Machine-learning estimates, not calculations

beta-Si3N4 (space group No. 176), oxygen interstitial complexed with an indium-for-silicon substitution (O_i–In_Si)
functional: ML-predicted HSE06
remark: shallow levels aren't counted
(0/-1) defect level above the top of the valence band: 0.92 eV

cubic ZnS (space group No. 216), diffusion of zinc-site scandium via zinc vacancies, zinc-blende, charge state -1
functional: estimated r²SCAN
migration barrier: 1.44 eV

α-GaN, titanium-for-gallium substitution complexed with a tellurium-for-nitrogen substitution (Ti_Ga–Te_N)
functional: ML-HSE06
pair binding energy (energy cost of separating the pair) for E_F at the VBM: -0.44 eV

m-HfO2, potassium interstitial complexed with a silver-for-hafnium substitution (K_i–Ag_Hf)
functional: ML-HSE06
pair binding energy (energy cost of separating the pair) for Ag_Hf[0] + K_i[+1] -> (Ag_Hf-K_i)[+1]: 0.66 eV

wurtzite BeO, sodium interstitial complexed with a nitrogen-for-oxygen substitution (Na_i–N_O)
functional: ML-estimated HSE06
remark: shallow levels aren't counted
(+1/0) defect level above the top of the valence band: 1.83 eV

wurtzite AlN (space group P63mc), Ta on Al's site next to interstitial Fe
functional: ML-HSE06
pair binding energy (energy cost of separating the pair) for Ta_Al[-1] + Fe_i[0] -> (Ta_Al-Fe_i)[-1]: 1.22 eV

α-quartz GeO2 (space group No. 152), tantalum-for-germanium substitution complexed with a phosphorus-for-oxygen substitution (Ta_Ge–P_O)
functional: surrogate HSE06
pair binding energy (energy cost of separating the pair) for P_O[0] + Ta_Ge[+1] -> (P_O-Ta_Ge)[+1]: 0.19 eV

hexagonal WSe2 (space group No. 194), hydrogen hopping between interstitial positions, bulk 2H, charge state -1
functional: surrogate r²SCAN
migration barrier: 0.87 eV